At the ML-r2SCAN+rVV10 with HSE06 band edges level, a Cu(110)/InGaAs₂(100) [zincblende (110)] Schottky contact (remark: this method failed a lab check) shows a φ_Bn of 0.09 eV.
According to ML-r2SCAN+U, the orthorhombic Cs₂UOBr₅(110) surface in Pmn2₁ (from the bulk band edges) has an ionization potential (IP) of 6.14 eV.
At the ML-RPBE level, the hexagonal TiC(101̄0) surface in P6̄m2 shows an O adsorption energy (RPBE) of -0.81 eV.
At the ML-RPBE level, the (210) surface of AlCr7 in Fm-3m shows a H adsorption energy (RPBE) of -0.64 eV.
At the ML-r²SCAN level, Si4GeWSe6S2 in I4/mmm (remark: without LO-TO splitting) shows a highest-frequency Γ mode without LO–TO splitting of 532 cm^-1.
At the ML-r2SCAN+rVV10 level, P4/nmm ZrS(001) on I4/mmm TaNi2(001) (remark: this method failed a lab check) shows a separation work of 2.28 J/m^2.
According to ML-r²SCAN, hexagonal LiMoO₂ in P6₃/mmc has an isotropic average of the lattice thermal conductivity tensor at 300 K without isotopic disorder (phonon Boltzmann equation, r2SCAN meta-GGA) of 8.0 W m-1 K-1.
According to ML-r2SCAN+rVV10, TaS₂(0001) deposited on t-ZrO₂(001) (remark: this method failed a lab check) has a separation work of 0.34 J/m^2.
At the ML-HSE level, the triclinic Ca₂Nb₂O₇(101̄) surface in P1̄ (from the bulk band edges) shows an ionization potential (IP) of 7.91 eV.
According to ML-r2SCAN+rVV10 with HSE06 band edges, 1L SnSe₂ supported on Ir(111) (remark: this method failed a lab check) has a φ_Bn of 0.11 eV.
At the ML-r2SCAN+rVV10 level, monoclinic Sn₅Pu₇ in C2/m shows a free-carrier plasma frequency of 1.41 eV.
According to ML-r2SCAN+rVV10, C10H17NO in P-1 has an E_f of -0.18 eV/atom.